Calculated results with some random noise added

When substitutional S on the O sublattice diffusing with a O vacancy [+2] in GeO2 (P3121) (α-quartz) is calculated with approximate r2SCAN, the migration barrier (along [0 0 1]) is 2.51 eV.